These notes report only estimates from a machine-learned model of what the named methods would give, not calculations or measurements. Some random noise has been added.

ML-HSE interstitial detachment energy (cost of moving the added interstitial far from the cluster, all species neutral) for the defect in Si made by adding the Hf interstitial to a single B3V defect: about 5.2 eV.
For reference, the ML-HSE binding energy (positive if they attract) (between neutral defects) for the (Mn_Ge + N_i) complex in zincblende SiGe (ordered alloy) is 2.2 eV.
The value we adopt for the ML-HSE pairing energy (neutral pair from neutral constituents, isolated defects minus complex) of the Fe$_\text{Si}$-Al$_\text{Si}$ complex in zinc blende SiGe (ordered alloy) is 0.2 eV.
The entry for Ti at an interstitial site held at a vacancy with one Sb on neighbouring lattice sites in Si records the ML-HSE interstitial detachment energy (cost of moving the added interstitial far from the cluster, all species neutral) as 2.7 eV.
In this work, the association energy (positive means attraction) for neutral defects for a gold interstitial paired with a boron interstitial in zincblende SiGe (atomically ordered alloy) at the ML-HSE level is 1.6 eV.
For a system consisting of the S(i)–Nb(Ge) pair in diamond-cubic Ge (Fd-3m, No. 227), the ML-HSE binding energy E_b for neutral pair from neutral constituents (positive if bound) is about 1.7 eV.
For the binding energy Eb for neutral defects (isolated defects minus complex) for the Zn_Ge–Li_Ge pair in zinc-blende SiGe (#216, ordered alloy), the ML-HSE value is about 0.8 eV.
Question: For a complex of a substitutional strontium atom and interstitial cobalt (Sr_Si–Co_i) in diamond cubic silicon (#227), what is the pairing energy (neutral defects, energy cost of separating the pair) in ML-HSE? Answer: 2.46 eV.
Question: For F_Ge–Ta_Si in zinc-blende SiGe (an ordered alloy), what is the E_bind (isolated defects minus complex) for neutral defects in ML-HSE? Answer: 2.26 eV.
Density functional theory with ML-HSE puts the incremental binding energy (separate cluster and interstitial minus the combined complex, all neutral) for a single Pt interstitial held at a vacant site bordered by four Zn in substitutional positions in elemental silicon-I at 2.6 eV.
For a defect pair of substitutional Bi on the Ge site and an interstitial Zr atom (Bi_{Ge}–Zr_{i}) in zinc-blende SiGe (F-43m, chemically ordered alloy), we find the ML-HSE E_bind for neutral pair from neutral constituents (isolated defects minus complex) to be 0.3 eV.
